Properties predicted by machine learning for real and hypothetical materials (not calculations)

* P4_2/mnm TaO2(110)/Fm-3m PbS(100) interface: ML-r2SCAN+rVV10 (remark: this method failed a lab check) interfacial work of separation 0.8 J/m^2
* arsenene monolayer in contact with Ru(10-10): ML-r2SCAN+rVV10 with HSE06 band edges (remark: this method failed a lab check) Schottky barrier height for electrons 1.0 eV
* h-BN monolayer in contact with PtTe: ML-r2SCAN+rVV10 work of separation without relaxation 0.3 J/m^2
* ReSiGeMo (I4mm): ML-DFT-r2SCAN incompressibility 245 GPa
* BaSrSn2Ge2F12 (C2/c, monoclinic): ML-r2SCAN and r2SCAN+rVV10 ε(0) 12
* Cs3Pd6Se8 (Amm2), Pd and Cs on each other's sites, charge: 0: ML-r2SCAN+rVV10 site-exchange energy for two neighboring atoms 2.8 eV
* BaMo(AsO4)2 (P-1, triclinic): ML-r2SCAN+U and HSE06 ε_inf 3.4
* Ca2ScSbO6 (P2_1/c, monoclinic), Ho dopant on a Ca site, in the growth that favours it most: ML-r2SCAN with HSE06 band edges (remark: further charges may be stable) ΔH_f (E_F = E_VBM + E_g/2) -0.3 eV